Calculated results with some random noise added

Formula & System & Method & Remark & (5+/2+) thermodynamic transition level above the valence band edge [eV] \\
\hline
sapphire (alumina) & O–Cl complex (O_i–Cl_O) & approximate HSE06 & Cl_O–O_i(+5) can rearrange into a lower defect; Cl_O–O_i(+5) has rearranged away from the named sites; Cl_O–O_i(+5) may not be converged & 0.02 \\